formula & theory & remark & ideal work of separation [J/m2] \\
\hline
Ca (001) on VSi-terminated V3Si (001) & ML-r²SCAN+rVV10 & this method failed a lab check & 1.96 \\
Sb (0001) on SrO (001) & ML-r²SCAN+rVV10 & this method failed a lab check & 0.35 \\
Al(001) on LaScO3(100) (orthorhombic perovskite structure) & ML-r²SCAN+rVV10 & this method failed a lab check & 1.37 \\
CuAu (101) on Sc2O3 (110) & ML-r²SCAN+rVV10 & this method failed a lab check & 1.01 \\
Re (0001) on W-terminated W2B (001) & ML-r²SCAN+rVV10 & this method failed a lab check & 6.06 \\
CuZn (110) on VC (001) & ML-r²SCAN+rVV10 & this method failed a lab check & 1.95 \\
Nb (110) on MgCO3 (10−14) & ML-r²SCAN+rVV10 & this method failed a lab check & 0.79 \\
Cr (110) on MoB2 (01−12) & ML-r²SCAN+rVV10 & this method failed a lab check & 4.06 \\